# Machine-learning estimates for materials that may not exist

ML-r2SCAN run on Ti2Zn5Sn (Pbam) finished: lowest principal unscreened plasma frequency = 3.78 eV